Estimated by a model fitted to DFT

At the ML-HSE level, P on Si's site next to interstitial Li in 4H-SiC (P63mc) shows an association energy ((P_Si-Li_i) (q = 0) formed from P_Si (q = +1) + Li_i (q = -1), positive if bound) of 0.97 eV. According to ML-estimated HSE, the vacancy–silver complex (VGa–AgGa) in gallium monoarsenide has an association energy (neutral defects, positive if bound) of 0.95 eV. According to ML-estimated HSE, the tin–nickel complex (SnGe–NiGe) in zinc blende SiGe (long-range-ordered alloy) has an association energy (E_F = E_v + E_g/2, positive if bound) of 0.12 eV. At the ML-estimated HSE level, the tantalum–arsenic complex (TaAl–AsN) in aluminium nitride shows an association energy ((As_N-Ta_Al) (q = 0) formed from As_N (q = 0) + Ta_Al (q = 0), positive if bound) of 0.77 eV.